Machine-learning estimates, not calculations

Co2MnGa(100) covered by NbAu2(11-20)
functional: estimated r2SCAN+rVV10
W_sep: 4.1 J m-2